Within ML-r²SCAN+U and HSE06, NaTi2F7 (space group P2/m) is found to have an ionic permittivity of 5.5.